Estimates for ideal, clean interfaces

* Co(110) [Fm-3m]/Mo5Ge3(110) [I4/mcm]: surrogate r²SCAN+rVV10 work of separation per unit area 4.53 J m-2
* Pt2Te3(0001) [R-3m]/LaMg2(111) [Fd-3m]: surrogate r²SCAN+rVV10 work of separation per unit area 1.55 J m-2
* YSF(0001) [P63/mmc]/Ge2As2Te5(0001) [P-3m1]: surrogate r²SCAN+rVV10 work of separation per unit area 0.35 J m-2
* Ga2O3(0001) [R-3c]/IrF3(0001) [R-3c]: surrogate r²SCAN+rVV10 work of separation per unit area 2.74 J m-2
* R-3m Bi(0001) on P-3m1 TiS2(0001): surrogate r²SCAN+rVV10 (remark: this method failed a lab check: work of separation) work of separation per unit area 0.46 J m-2
* ZrW2(111) [Fd-3m]/Bi(0001) [R-3m]: surrogate r²SCAN+rVV10 work of separation per unit area 2.38 J m-2
* P-3m1 ZrTe2(0001) on Cmmm CdUO4(010): surrogate r²SCAN+rVV10 (remark: this method failed a lab check: work of separation) work of separation per unit area 0.31 J m-2
* Y3Ge5(011) [Fdd2]/MoN(10-10) [P63mc]: surrogate r²SCAN+rVV10 work of separation per unit area 2.63 J m-2
* Mg(10-10) [P63/mmc]/CoSn2(110) [I4/mcm]: surrogate r²SCAN+rVV10 work of separation per unit area 1.67 J m-2
* Au(111) [Fm-3m]/Hf(10-10) [P63/mmc]: surrogate r²SCAN+rVV10 work of separation per unit area 3.99 J m-2
* P6/mmm YSi2(10-10) on R-3m RbNdS2(10-11): surrogate r²SCAN+rVV10 (remark: this method failed a lab check: work of separation) work of separation per unit area 0.42 J m-2
* ScGe(001) [Cmcm]/LaZn(110) [Pm-3m]: surrogate r²SCAN+rVV10 work of separation per unit area 1.9 J m-2
* Pt(100) [Fm-3m]/NbC(100) [Fm-3m]: surrogate r²SCAN+rVV10 work of separation per unit area 3.52 J m-2
* Y3Ge5(010) [Fdd2]/LiI(100) [Fm-3m]: surrogate r²SCAN+rVV10 (remark: this method failed a lab check: work of separation) work of separation per unit area 0.46 J m-2
* P21/c Ba2Bi2O5(100) on Fm-3m AgCl(100): surrogate r²SCAN+rVV10 work of separation per unit area 0.58 J m-2
* PtSn(10-10) [P63/mmc]/ZnSe(110) [F-43m]: surrogate r²SCAN+rVV10 (remark: this method failed a lab check: work of separation) work of separation per unit area 1.03 J m-2
* TmNiSb(100) [F-43m]/CdZnTe2(001) [P-4m2] [zincblende (100)]: surrogate r²SCAN+rVV10 work of separation per unit area 1.47 J m-2
* Ag(001) on HfSi2(111): surrogate r²SCAN+rVV10 (remark: this method has passed no lab check, and failed one on pairs that react) interface separation energy 1.98 J m-2
* Pm-3m TmTl(111) on P6422 TaSi2(10-10): surrogate r²SCAN+rVV10 work of separation per unit area 2.8 J m-2
* MgTe(10-10) [P63mc]/La2SiO5(100) [P21/c]: surrogate r²SCAN+rVV10 work of separation per unit area 1.09 J m-2
* V3B2(201) [P4/mbm]/Hf(0001) [P63/mmc]: surrogate r²SCAN+rVV10 work of separation per unit area 4.9 J m-2
* SrMoO4(001) [I41/a]/BaCO3(101) [Pnma]: surrogate r²SCAN+rVV10 work of separation per unit area 0.76 J m-2
* Nb2Se(001) [C2/m]/Rb2SnCl6(100) [Fm-3m]: surrogate r²SCAN+rVV10 (remark: this method failed a lab check: work of separation) work of separation per unit area 0.39 J m-2
* Ti2AlC(0001) [P63/mmc]/Ba2ZnAs2(110) [Ibam]: surrogate r²SCAN+rVV10 (remark: this method failed a lab check: work of separation) work of separation per unit area 1.49 J m-2